Surrogate-model predictions

Task: estimate the ML-r2SCAN+rVV10 result for Pnma NiGe(101) on Fd-3m C(110) (remark: this method failed a lab check: work of separation).
Answer: work of separation 3.8 J/m^2

Task: estimate the ML-r2SCAN+rVV10 result for Pm3̄m LaMg(111)/P3₂21 SiO₂(101̄0) (remark: this method failed a lab check: work of separation).
Answer: work of separation 3.3 J/m^2

Task: estimate the ML-r2SCAN+rVV10 result for P6/mmm TiB2(0001) on R-3m TlSbTe2(0001) (remark: this method failed a lab check: work of separation).
Answer: work of separation 2 J/m^2

Q: What does ML-r2SCAN+rVV10 give for CaZrO₃(001) with a Sc(0001) overlayer (remark: this method failed a lab check: a work of adhesion's change between two substrates)?
A: The work of separation is 2.3 J/m^2.

Task: estimate the ML-r2SCAN+rVV10 result for P4132 Nb3Al2C(100) on I-42d AgInSe2(110) (remark: this method failed a lab check: work of separation).
Answer: work of separation 2 J/m^2

Q: What does ML-r2SCAN+rVV10 give for P4/nmm BaHI(001)/P4₂/mnm FeF₂(110)?
A: The work of separation is 0.7 J/m^2.

Q: What does ML-r2SCAN+rVV10 give for Im3̄m Fe(110)/P6₃/mmc LaSeF(0001) (remark: this method failed a lab check: work of separation)?
A: The work of separation is 1 J/m^2.

Q: What does ML-r2SCAN+rVV10 give for R32 Ni3S2(21-31) on P4/nmm LaCuOS(101) (remark: this method failed a lab check: work of separation)?
A: The work of separation is 1.1 J/m^2.

Task: estimate the ML-r2SCAN+rVV10 result for Fm3̄m AgCl(100)/R3̄ SbI₃(0001).
Answer: work of separation 0.4 J/m^2

Q: What does ML-r2SCAN+rVV10 give for I4/mcm Ta₅Si₃(211)/P1̄ HfZrO₄(001) [baddeleyite (001)] (remark: this method failed a lab check: work of separation)?
A: The work of separation is 1.9 J/m^2.

Task: estimate the ML-r2SCAN+rVV10 result for R3̄m LiPb(011̄2)/R3̄ Mo₃Te₄(101̄1).
Answer: work of separation 0.9 J/m^2

Task: estimate the ML-r2SCAN+rVV10 result for I4₁/amd ScPO₄(110)/Ibam SiSe₂(100).
Answer: work of separation 0.2 J/m^2